Provenance: each value below was estimated by a machine-learned model emulating the named method, and none was calculated or measured. Some random noise has been added.

For the Mn_i defect trapped by a monovacancy with three B substituted in its first shell in germanium, the ML-estimated HSE06 trapping energy (energy released when the neutral cluster binds one more neutral interstitial) is about 3.98 eV.
ML-estimated HSE06 | an interstitial Ag atom added to the vacancy-dopant cluster C3V in Ge (Fd-3m) (remark: all defects neutral) | interstitial-to-cluster binding energy | 4.2 eV
For Sr on a host lattice site adjacent to a single Ga atom replacing Si in silicon, the pair binding energy (energy of the isolated neutral defects minus that of the neutral pair) at the ML-estimated HSE06 level of theory is 1.06 eV.
Entry for the 1NN complex of Zr substituting for Ge with an interstitial Au atom in germanium: ML-estimated HSE06 binding energy (cost of moving the two defects far apart, all species neutral) = 2.6 eV.
The binding energy that ML-estimated HSE06 assigns to interstitial Al paired with Re at a site normally held by Ge at nearest-neighbour distance in SiGe (F-43m) (remark: all defects neutral) is about 2.7 eV.
